Learned estimates of DFT results (not calculations):

With ML-r2SCAN+rVV10, we obtain for the (100) surface of Na9TaNb7IrO19 in P4/mmm a surface energy σ of 1.25 J/m².
With ML-r2SCAN with HSE06 band edges, we obtain for Ga_{Hg} in monoclinic Cl1 Hg2 O1 in P2/c (growth conditions giving the lowest defect formation energy) (remark: further charges may be stable) a formation energy with the Fermi level at midgap of 0.94 eV.
Calculations on cubic Al1 Au1 Ni1 in F-43m with ML-r²SCAN yield a room-temperature resistivity of 6.9 micro-ohm cm.
With ML-HSE, we obtain for N on O's site in BaAu2O4 in I41/a (remark: further charges may be stable) an E(0/-) - E_VBM of 2.44 eV.
With ML-r²SCAN, we obtain for the monoclinic Ac3 Bi2 O4 Tm1(010) surface in P21/c a surface energy σ of 0.82 J/m².
With ML-r2SCAN with HSE06's shift, we obtain for amorphous Sn42Sb32Al26 oxide (remark: a learned potential made the glass; this method failed a lab check) a predicted Tauc gap energy ET of 2.78 eV.
With ML-r²SCAN, we obtain for Mo/V site exchange in tetragonal Mo5 Si2 V1 in P-4m2 (charge: 0) a defect formation energy E_form of a closely spaced antisite pair of 0.37 eV.
Calculations on tetragonal Be2 Cd1 Te2 in P-4m2 with ML-r²SCAN yield a formation enthalpy of -0.20 eV per atom.
Calculations on Ga migration by the vacancy mechanism in P3Ga5 in Cmcm (path: the easiest) with ML-r2SCAN on a learned potential's paths yield a barrier height for migration of 0.79 eV.
With ML-r²SCAN, we obtain for tetragonal Ge1 Li1 S4 Sn1 Zn1 in I-4 a bulk modulus of 46.0 GPa.
Calculations on a-La0.48Al0.3Si0.22O1.61 with an ML model of a learned potential yield a volumetric mass density of 4.65 g cm⁻³.
Calculations on amorphous Ti79As21 oxide with ML-HSE (remark: a learned potential made the glass) yield a predicted energy gap including band tails of 3.88 eV.